Machine-learning estimates, not calculations

Within surrogate HSE06, yttrium replacing a boron atom paired with a Cu_i interstitial in bulk hexagonal BN (remark: shallow levels aren't counted) is found to have a CBM-referenced depth of ε(+1/0) of 1.6 eV.

A nearest-neighbor pair of gallium replacing a zinc atom and carbon substituting for oxygen in wurtzite ZnO was studied in ML-HSE06, where its binding energy, neutral complex from neutral partners equals 1.5 eV.

Sn substituting for Al paired with a single Ca atom replacing Al at nearest-neighbour distance in alpha-Al2O3 was studied in estimated HSE06 (remark: shallow levels aren't counted), where its thermodynamic charge transition level (0/-2) from the valence band equals 6.21 eV.

Within estimated HSE06, the Ge_Ga substitutional defect as a nearest neighbour of a single Si atom replacing N in wurtzite GaN is found to have a fixed-charge binding energy for Ge_Ga(+1) + Si_N(0) → Ge_Ga–Si_N(+1) of 0.49 eV.

Within ML-predicted HSE06, N substituting for C paired with As at a site normally held by C at nearest-neighbour distance in 4H-SiC (remark: shallow levels aren't counted) is found to have a location of ε(+2/0) above the valence band edge of 2.73 eV.

Within ML-HSE06, the +2 state of interstitially diffusing Ge in hafnon, HfSiO4 is found to have an activation energy for migration of 0.76 eV.

The Ta_Ca substitutional defect directly beside an extra Cr atom between lattice sites in fluorite CaF2 was studied in ML-HSE06 (remark: shallow levels aren't counted), where its +3/+2 level below the conduction band minimum equals 4.89 eV.

Within estimated HSE06, Si occupying one N site adjacent to Zn substituting for Al in wurtzite AlN is found to have an energy lowering upon pairing, Si_N(+5) + Zn_Al(0) → Si_N–Zn_Al(+5) of 3.65 eV.

A chromium atom at an interstitial site paired with a manganese atom at an interstitial site in diamond cubic Si (space group Fd-3m) was studied in surrogate HSE06, where its defect-pair binding energy for Cr_i(+1) + Mn_i(+1) → Cr_i–Mn_i(+2) equals 0.35 eV.

Y in interstitial configuration in the +3 charge state in GaAs (zinc-blende) was studied in ML-estimated r2SCAN, where its migration barrier equals 1.53 eV.

Within ML-predicted HSE06, interstitial Li next to interstitial O in monoclinic HfO2 (space group P21/c) is found to have a binding energy (positive if they attract) (Fermi level at the conduction band's bottom) of 0.44 eV.

The Si-on-N substitution as a nearest neighbour of the As_N substitutional defect in β-Si3N4 was studied in ML-predicted HSE06 (remark: shallow levels aren't counted), where its +3/+2 level relative to the VBM equals 0.24 eV.